# Learned estimates of DFT results for possibly hypothetical materials (not simulated directly)

junction between La0.5Y0.5Al0.25Sc0.75O3 and SrSnO3 grown on LaAlO3(001)
functional: an ML model of a dielectric-dependent hybrid + SOC
remark: this method failed a lab check
VBO (La0.5Y0.5Al0.25Sc0.75O3 relative to SrSnO3): 0.84 eV

ErCu4Rh (F-43m)
functional: ML-r²SCAN
modulus of elasticity in shear: 59 GPa

a-Si0.57La0.35Ta0.08O1.86
functional: an ML model of a learned potential
specific mass: 4.26 g cm⁻³

junction between In0.75Ga0.25As0.8125Sb0.1875 and In0.5625Ga0.4375As0.75Sb0.25 grown on InAs(001)
functional: ML-HSE06 + SOC
remark: this method failed a lab check
VBO (In0.75Ga0.25As0.8125Sb0.1875 relative to In0.5625Ga0.4375As0.75Sb0.25): -0.08 eV

Li4HfScTlO8 (C2, no. 5)
functional: an ML model of an optimally tuned hybrid with spin-orbit coupling
estimated E_gap: 3.84 eV

CaHg3BrF (P4/nmm, no. 129)
functional: ML-HSE06
estimated E_gap: 0.00 eV

PbMg8Hg15Cd8S32 (I-4), (101) surface
functional: ML-r²SCAN
surface energy: 0.39 J/m2

ScSbO4(310) slab (C2/c, no. 15)
functional: ML-r²SCAN
surface energy: 1.15 J/m2

SnW4O12(110) slab (Im-3m, no. 229)
functional: ML-r²SCAN
surface energy: 0.94 J/m2

Au (110) on a Ba2ZnN2 (110) substrate
functional: ML-r²SCAN+rVV10
remark: this method failed a lab check
separation work: 1.48 J/m2

interface between a-Sc0.9Ca0.1O1.5 and GaN
functional: ML-r²SCAN with hybrid band edges
remark: a learned potential made the glass; this method failed a lab check
CBO (Sc0.9Ca0.1O1.5 relative to GaN): 1.76 eV

Sc2Ni9P4 (Fmm2)
functional: ML-r²SCAN, quasi-harmonic to first order
r²SCAN orientation-averaged coefficient of linear thermal expansion at 300 K: 11.4 ×10⁻⁶ K⁻¹

NiAl(110) on Y2SiO5(001) (X2 oxyorthosilicate structure)
functional: ML-r²SCAN+rVV10
remark: this method failed a lab check
ideal work of separation (W_sep): 1.10 J/m2

amorphous Sr49Y39Si12 oxide
functional: an ML model of a learned potential
specific mass: 4.42 g cm⁻³

RuAl2 (001) on top of PbO (100)
functional: ML-r²SCAN+rVV10 with HSE06 band edges
VBO (RuAl2 relative to PbO): 2.42 eV

Cmcm Pd3Te2(010) on C2/c Lu2SiO5(20-1)
functional: ML-r²SCAN+rVV10 with HSE06 band edges
remark: this method failed a lab check
electron barrier height: 3.17 eV